* MgPt9Ni2 [P4/mmm, no. 123]: ML-r²SCAN plasma frequency 4.7 eV
* LiMn2In2Pt2Au6 [P4/mmm, no. 123]: ML-r²SCAN plasma frequency 5.7 eV
* La2Rh4Ga3 [Cmce, no. 64]: ML-r²SCAN plasma frequency 2.6 eV
* La2Hf2ZrAl10PdAu2 [P3m1, no. 156]: ML-r²SCAN plasma frequency 2.5 eV
* Ca2In4Ga3Sb [P-4m2, no. 115]: ML-r²SCAN plasma frequency 4.8 eV
* Hf2ZnAl3 [P63/mmc, no. 194]: ML-r²SCAN plasma frequency 3.2 eV
* ScZrFeGe [P4mm, no. 99]: ML-r²SCAN plasma frequency 3.4 eV
* Ba3LaZn4 [R32, no. 155]: ML-r²SCAN plasma frequency 2.6 eV
* Nb5O7 [Pmm2]: ML-r²SCAN plasma frequency 2.2 eV
* Ca2CuAu3Ga4 [P-4m2, no. 115]: ML-r²SCAN plasma frequency 5.6 eV
* YPd4Ni8 [I4/mmm, no. 139]: ML-r²SCAN plasma frequency 3.9 eV
* Sc4Pd3Ge [R-3m, no. 166]: ML-r²SCAN plasma frequency 4.3 eV
* PdIr2Te6 [P-31m, no. 162]: ML-r²SCAN+rVV10 plasma frequency 4.3 eV
* La8Al3ZnNi6Rh2 [Immm, no. 71]: ML-r²SCAN plasma frequency 2.4 eV
* Sc4Sn5Al2 [P2/m, no. 10]: ML-r²SCAN plasma frequency 3.4 eV
* Ba12RhAu5 [C2/m]: ML-r²SCAN+rVV10 plasma frequency 1.9 eV